Estimates, from a fitted model

# ML-estimated band gap [electronvolts]; ML-estimated nanoindentation hardness [GPa]; ML-estimated volume per atom [Å³ per atom]; ML-estimated formation enthalpy [eV/atom]; ML-estimated melting point [kelvin]
CoH6Te2O6: 3.1 2.01 10.71 -0.95 639
Hg3Bi2Se1.9Te0.1Cl8: 3.0 0.52 27.5 -0.80 667
Ba3Bi1.3Cr1.7Se8 (space group Pnma, No. 62): 0.8 1.76 27.7 -1.27 1362
SiGeS3: 2.7 1.23 23.2 -0.60 877
Al0.9Ga0.1As0.8Sb0.2: 1.8 5.3 23.9 -0.49 1542
AgLaO2: 3.6 3.76 19.25 -2.40 1956
As1.98P0.02O5: 4.0 7.3 12.07 -1.37 1092
In1.72Al0.28BaSe4: 2.6 1.92 30.5 -1.24 1296
Ca0.9Sr0.1O: 6.5 5.9 14.22 -3.27 2698
NiZnTe2: 0.44 1.85 23.0 -0.35 1092
BaLiTl5O9: 2.0 3.69 14.61 -1.24 1313
CsZnSn2BiS7: 2.1 1.80 26.6 -0.71 1048
BaTiCu2.4Zn1.6P4O17: 2.7 7.5 12.10 -2.39 1395
K2CdSbHO4 (space group P-1, No. 2): 3.5 2.18 16.88 -1.53 906
S0.01Li1.99O (space group Fm-3m, No. 225): 7.0 3.48 8.30 -2.07 1662
Rb2HBrSe: 3.7 0.56 32.4 -1.24 636
Rh2Si3Se3 (space group R-3, No. 148): 1.0 7.8 18.14 -0.63 1496
TiSeO: 0.51 3.36 17.16 -2.18 1490
Er2Hf2O7: 5.0 13.0 12.87 -3.85 2617
Sr2.95Y0.05N0.92O0.06Sb: 1.2 3.56 27.7 -1.15 1749
Al0.83Mn0.17N: 4.5 15.4 10.85 -1.45 2202
GaCu0.92S0.08N2: 1.7 9.6 11.35 -0.14 1439
Li3V0.95P0.05O4: 3.8 3.99 10.67 -2.51 1272
Sn0.04Hf0.96Cu2Te3: 0.52 2.16 24.6 -0.55 1291